Approximate values: calculated results with some random noise added.

The E_b (N_O (q = +1) + v_Al (q = 0) → (N_O-v_Al) (q = +1), positive means attraction) obtained with approximate r²SCAN for a N–vacancy defect pair (N_O–v_Al) in theta-Al2O3 (remark: N_O–v_Al can rearrange into a lower defect) is 4.39 eV.
For the E_b (Sn_Si (q = -1) + v_O (q = 0) → (Sn_Si-v_O) (q = -1), positive means attraction) of a Sn–vacancy defect pair (Sn_Si–v_O) in α-quartz O2Si (No. 154), approximate PBE0 yields about 2.1 eV.
In approximate r²SCAN, the (5+/3+) defect level above the top of the valence band associated with a C–Zn defect pair (C_O–Zn_Al) in α-Al2O3 (No. 167) (remark: C_O–Zn_Al(+5) may not be converged; C_O–Zn_Al(+3) has rearranged away from the named sites; the host may rearrange around C_O–Zn_Al(+5)) is about 0.21 eV.
The entry for a Ca–F defect pair (Ca_Zr–F_O) in baddeleyite (O2Zr) (remark: the host may rearrange around Ca_Zr–F_O(+1)) records the approximate r²SCAN metastable (+/0) defect level above the top of the valence band as about 0.64 eV.
Within approximate PBE0, the (-/3-) defect level above the top of the valence band for a S–vacancy defect pair (S_O–v_Ga) in β-Ga2O3 (remark: S_O–v_Ga can rearrange into a lower defect) comes to about 3.66 eV.
Note on Cl migration by the interstitial mechanism in ZnTe (F-43m, zinc-blende, charge +1) (remark: The final single points moved r2SCAN's barrier by -0.15 eV, so it depends on the k-points, or on which electronic state a run finds): 3D migration barrier with approximate HSE is 0.93 eV.
Question: For N on O's site next to N on O's site in anatase TiO2 (I41/amd) (remark: N_O–N_O(+6) may not be converged; a level of N_O–N_O may be missing), what is the metastable (6+/5+) defect level above the top of the valence band in approximate r²SCAN? Answer: about 1.0 eV.
Approximate r²SCAN energy change on moving the impurity from bulk germanium to the interface for the Li interstitial at the interface between Ge and the Si(110) substrate (0.8×10¹⁴ per cm²): about 0.00 eV.
In the case of a Ge–Se defect pair (Ge_Si–Se_Si) in diamond cubic Si (No. 227), the E_b (neutral defects, positive means attraction) from approximate HSE is 0.35 eV.
Estimated (+/0) defect level above the top of the valence band for Re on W's site next to a vacancy of W in 2H-WSe2 (P63/mmc) (remark: at or just beyond a band edge in HSE06) (approximate r²SCAN): -0.43 eV.
Density functional theory with approximate HSE puts the migration barrier along [0 0 1] for Ag_i migration in zircon-type HfO4Si (No. 141, charge state 0, unpaired electrons: 1) at 0.3 eV.
Checked the approximate r²SCAN upper bound on the 3D migration barrier for Hf_i migration in orthorhombic F3Y (No. 62, charge state +2) (remark: At the highest saddle the closed shell isn't the lowest electronic state) and got 1.84 eV.
For a Mn-on-Al substitution in wurtzite AlN, the (0/-) defect level above the top of the valence band expected from approximate HSE is about 2.07 eV.
Here the E_F − E_v at the interface for hexagonal Pd2Ge(10-11)/cubic NaI(110) (remark: this method failed a lab check: a barrier's change between two metals on one substrate) is given by approximate r²SCAN+rVV10 with HSE06 band edges as about 2.3 eV.
In this work, the unrelaxed work of separation W_sep for monolayer Sb2Te3 on Cu(100) at the approximate r²SCAN+rVV10 level is about 1.5 J/m2.
Going by approximate r²SCAN, the E_b (Ta_Hf (q = -4) + Zr_Hf (q = 0) → (Ta_Hf-Zr_Hf) (q = -4), positive means attraction) for a Ta–Zr defect pair (Ta_Hf–Zr_Hf) in polar orthorhombic HfO2 (No. 29) (remark: some electrons of Ta_Hf–Zr_Hf(-4) may be the host's own; some electrons of Ta_Hf(-4) may be the host's own) should be 0.1 eV.
For the energy change on moving the impurity from bulk silicon to the interface of the Ge/Si(110) heterostructure with an interfacial Ge or Si atom replaced by Te (1.59×10¹⁴ per cm²), approximate r²SCAN yields -0.1 eV.
Density functional theory with approximate r²SCAN+rVV10 puts the ideal work of separation (W_sep) for cubic LiGa(110) covered by rhombohedral PtCoO2(01-12) at 2.56 J/m2.
